- Fr4Rb2Ca3SnCl14 (Cm): ML-r2SCAN+rVV10 effective mass of holes 7 m0
- Pt3Cu gate on amorphous Al2O3: ML-r2SCAN meta-GGA (remark: a learned potential made the glass) work of separation W_sep without relaxation 1.3 J m-2